Machine-learning estimates, not calculations

formula & functional & remark & work of separation [J/m²] \\
\hline
orthorhombic Ag$_{2}$O$_{3}$(010) deposited on cubic BaO(100) & estimated r2SCAN+rVV10 & - & 1.37 \\
rock-salt HoN(100) deposited on cubic C(110) & estimated r2SCAN+rVV10 & - & 1.82 \\
B2 TiRe(110) deposited on fcc Rh(100) & estimated r2SCAN+rVV10 & - & 5.94 \\
film of Pt$_{3}$Sn(111) on N-ended TaN(11$\bar{2}$1) (ε-TaN type) & estimated r2SCAN+rVV10 & this method has passed no lab check, and failed one on pairs that react & 2.45 \\
hexagonal MnSb(10$\bar{1}$0) deposited on C40 NbGe$_{2}$(0001) & estimated r2SCAN+rVV10 & - & 1.91 \\
P-6m2 ZrTe(10-10) on P4/nmm NaMgAs(001) & estimated r2SCAN+rVV10 & this method failed a lab check: work of separation & 0.34 \\
bcc V(110) deposited on hexagonal YCu$_{5}$(11$\bar{2}$1) & estimated r2SCAN+rVV10 & - & 3.57 \\
tetragonal HfO$_{2}$(001) deposited on cubic CsCl(110) & estimated r2SCAN+rVV10 & - & 0.45 \\
hexagonal Re(0001) deposited on trigonal MgCl$_{2}$(0001) & estimated r2SCAN+rVV10 & this method failed a lab check: work of separation & 0.21 \\
cubic Pd$_{3}$Sn(111) deposited on tetragonal TiAlN$_{2}$(001) [rock salt (100)] & estimated r2SCAN+rVV10 & - & 2.33 \\
trigonal SiO$_{2}$(10$\bar{1}$0) deposited on orthorhombic OsAs$_{2}$(010) & estimated r2SCAN+rVV10 & - & 1.88 \\
Pnma TcP3(100) on Imma Zn2SnO4(101) [spinel (111)] & estimated r2SCAN+rVV10 & - & 0.99 \\
rock-salt HoS(100) deposited on Cu3Au-type PaIr$_{3}$(100) & estimated r2SCAN+rVV10 & - & 3.04 \\
Fm-3m NbC(100) on P6/mmm NbB2(0001) & estimated r2SCAN+rVV10 & - & 4.22 \\
P4/mbm RbAlF4(001) on Cmc21 Cs2Se3(010) & estimated r2SCAN+rVV10 & - & 0.24 \\
bcc Li(100) deposited on A-type Nd$_{2}$O$_{3}$(01$\bar{1}$1) & estimated r2SCAN+rVV10 & this method failed a lab check: work of separation & 1.09 \\
hexagonal NbSi$_{2}$(10$\bar{1}$0) deposited on B2 YAg(100) & estimated r2SCAN+rVV10 & - & 3.4 \\
Pbam Ru5Si3(010) on Fd-3m LuRh2(100) & estimated r2SCAN+rVV10 & - & 4.06 \\
tetragonal HfH$_{2}$(101) deposited on CsCl-type NdCd(100) & estimated r2SCAN+rVV10 & - & 2 \\
α-Mg$_{3}$Sb$_{2}$(10$\bar{1}$1) deposited on cubic NaBr(110) & estimated r2SCAN+rVV10 & - & 0.37 \\
L12 ThRh$_{3}$(110) deposited on fcc Ag(111) & estimated r2SCAN+rVV10 & - & 2.74 \\
Pnma NiGe(101) on Cmcm Zr3AlN(021) & estimated r2SCAN+rVV10 & - & 4 \\
delafossite PtCoO$_{2}$(0001) deposited on TaN(10$\bar{1}$0) [P$\bar{6}$2m] & estimated r2SCAN+rVV10 & - & 5.87 \\
Fd-3m Bi2Ru2O7(100) on Fm-3m LaSb(100) & estimated r2SCAN+rVV10 & - & 1.7 \\
cubic FeNi$_{3}$(111) deposited on MAX-phase Ti$_{2}$AlN(0001) & estimated r2SCAN+rVV10 & - & 5.33 \\
α2-Ti$_{3}$Al(10$\bar{1}$0) deposited on tetragonal NbPd$_{3}$(101) & estimated r2SCAN+rVV10 & - & 5.02 \\
hexagonal TaSi$_{2}$(10$\bar{1}$0) deposited on cubic RbCl(110) & estimated r2SCAN+rVV10 & this method failed a lab check: work of separation & 0.99 \\
P213 CoSi(100) on I4/mmm ZrAl3(001) & estimated r2SCAN+rVV10 & - & 3.04 \\
A15 Cr$_{3}$Si(110) deposited on MAX-phase V$_{2}$GaC(10$\bar{1}$0) & estimated r2SCAN+rVV10 & - & 3.37 \\
rhombohedral MoS$_{2}$(0001) deposited on orthorhombic Ba$_{2}$ZnAs$_{2}$(010) & estimated r2SCAN+rVV10 & - & 0.52 \\
cubic ScS(100) deposited on rhombohedral Ga$_{2}$O$_{3}$(01$\bar{1}$2) & estimated r2SCAN+rVV10 & this method failed a lab check: work of separation & 1.85 \\
cubic PtSn$_{2}$(110) deposited on tetragonal ZnGeAs$_{2}$(110) & estimated r2SCAN+rVV10 & this method failed a lab check: work of separation & 0.95 \\